Machine-learning estimates for known or invented materials (not calculations).

* C13H15N3O2 (space group P21/m), (010) surface: ML-DFT-r2SCAN surface energy 0.06 J/m2
* OsNbO$_{4}$ (space group Pnc2, no. 30), (111) surface: ML-DFT-r2SCAN surface energy 1.43 J/m2
* InCr$_{2}$As$_{4}$ (space group Fd$\bar{3}$m, no. 227), (111) surface: ML-DFT-r2SCAN surface energy 0.81 J/m2
* BaZr2Bi2 (space group I4/mmm), (105) surface: ML-r²SCAN+rVV10 surface energy 0.87 J/m2
* Mg2Ni3Sn (space group R-3m), (10-11) surface: ML-DFT-r2SCAN surface energy 1.45 J/m2
* ZrTi$_{2}$NbVO$_{11}$ (space group P2/m, no. 10), (100) surface: ML-DFT-r2SCAN surface energy 0.63 J/m2
* Dy$_{5}$Ga$_{3}$O$_{12}$ (space group Ia$\bar{3}$d, no. 230), (110) surface: ML-DFT-r2SCAN surface energy 1.78 J/m2
* FeRh (space group Cmmm, no. 65), (150) surface: ML-DFT-r2SCAN surface energy 2.33 J/m2